These calculated values have been blurred a little, so none is exact

| Formula | Space group | Case | Theory | Remark | Result |
|---|---|---|---|---|---|
| Y2O3 | Ia-3 | N migration by the vacancy mechanism, bixbyite, on O's site, paired with a vacancy of O, charge +1 | approximate HSE06 | - | migration barrier in all three dimensions 1.83 eV |
| monoclinic ordered Hf0.5Zr0.5O2 | Pc, #7 | Y substitutional on Hf neighboring a W substitutional on Hf, ordered mixed crystal | approximate HSE06 | - | binding energy of the complex (energy released on pairing) for (W_Hf-Y_Hf)^2- from W_Hf^1- + Y_Hf^1- 0.01 eV |
| 4H-CSi | - | F substitutional on C neighboring a C-on-Si antisite | approximate HSE06 | - | binding energy of the complex (energy released on pairing) for (C_Si-F_C)^2+ from C_Si^0 + F_C^2+ 2.02 eV |
| β-Ga2O3 | - | O-site vacancy neighboring a Si substitutional on Ga | approximate HSE06 | Si_Ga–v_O(+3) has rearranged away from the named sites | binding energy of the complex (energy released on pairing) for (Si_Ga-V_O)^3+ from Si_Ga^1+ + V_O^2+ -0.46 eV |
| 2H-MoS2 | P63/mmc, #194 | H interstitial defect neighboring a F substitutional on S | approximate HSE06 | - | binding energy of the complex (energy released on pairing) for (F_S-H_i)^0 from F_S^0 + H_i^0 1.23 eV |
| diamond-cubic Ge | Fd-3m, #227 | As hopping between interstitial positions, q = +1 | approximate HSE06 | - | migration barrier in all three dimensions 0.21 eV |
| HfO2 | Pca21 | K migration by the interstitial mechanism, polar orthorhombic, charge +1 | approximate r2SCAN | - | migration barrier along [1 0 0] 1.89 eV |
| fluorite-type CaF2 | Fm-3m, #225 | In hopping between interstitial positions, q = +1 | approximate r2SCAN | r2SCAN's barrier changed by -0.34 eV from the smaller supercell to the larger, so it may not be converged in the cell's size | migration barrier in all three dimensions 2.07 eV |
| baddeleyite (O2Zr) | - | F interstitial defect neighboring a Si substitutional on Zr | approximate HSE06 | Si_Zr–F_i(+1) can rearrange into a lower defect; Si_Zr–F_i can rearrange into a lower defect; the host may rearrange around Si_Zr–F_i(+1); the host may rearrange around F_i(0); F_i can rearrange into a lower defect | binding energy of the complex (energy released on pairing) for (Si_Zr-F_i)^1+ from Si_Zr^1+ + F_i^0 0.49 eV |
| rhombohedral AlLaO3 | R-3c, #167 | O-site vacancy neighboring a Ca substitutional on La | approximate HSE06 | - | binding energy of the complex (energy released on pairing) for (Ca_La-V_O)^1- from Ca_La^1- + V_O^0 0.05 eV |
| diamond cubic Si | Fd-3m | Ga on Si's site next to P on Si's site | approximate HSE06 | - | binding energy of the complex (energy released on pairing) for EF at the VBM 1.13 eV |
| alpha-Al2O3 | - | Ca substitutional on Al neighboring a C substitutional on Al | approximate HSE06 | the host may rearrange around C_Al–Ca_Al(+2) | binding energy of the complex (energy released on pairing) for (C_Al-Ca_Al)^2+ from C_Al^1+ + Ca_Al^1+ 1.71 eV |
| wurtzite AlN | P63mc, #186 | N-site vacancy neighboring an O substitutional on N | approximate HSE06 | - | (0/1+) defect level above the top of the valence band 4.65 eV |
| α-quartz GeO2 | P3121, #152 | P hopping between interstitial positions, q = -1 | approximate r2SCAN | In r2SCAN a form with the displaced host atom further from the guest, or the host further rearranged, lies up to 0.3 eV below the lowest compact form | migration barrier in all three dimensions 1.81 eV |
| alpha-quartz SiO2 | P3221 | C on O's site next to S on O's site | approximate HSE06 | - | (0/1+) defect level above the top of the valence band 3.78 eV |
| bulk 2H-Se2W | P63/mmc, #194 | Ge hopping between interstitial positions, q = 0, unpaired electrons: 2 | approximate r2SCAN | r2SCAN's barrier changed by -0.14 eV from the smaller supercell to the larger, so it may not be converged in the cell's size; If the spin changes on the way, to 0 unpaired electrons, the barrier in r2SCAN could be as low as 0.63 eV; If the spin changes on the way, to 0 unpaired electrons, the barrier in HSE06 could be as low as 0.56 eV | migration barrier in the (0 0 1) plane 0.52 eV |